{"compound": "La-W-Al-O-N glass (cation ratio La:W:Al = 61:23:16, N/(N+O) = 0.28)", "method": "ML-r2SCAN with HSE06's shift", "remark": "a learned potential made the glass; this method failed a lab check", "predicted optical band gap Eg from the Tauc plot [eV]": 3.54}
{"compound": "ZrLaOx glass (Zr:La = 82:18)", "method": "ML-DFT-r2SCAN", "remark": "a learned potential made the glass", "static dielectric constant ε0": 24.3}
{"compound": "Si₀.₅P₀.₂₅B₀.₂₅Ox glass", "method": "ML-r2SCAN+rVV10", "remark": "a learned potential made the glass", "formation energy relative to the pure elements [eV atom⁻¹]": -2.67}
{"compound": "columbium", "system": "dilute Y impurity", "method": "ML-DFT-r2SCAN", "solution energy relative to the elemental solute [eV]": 1.49}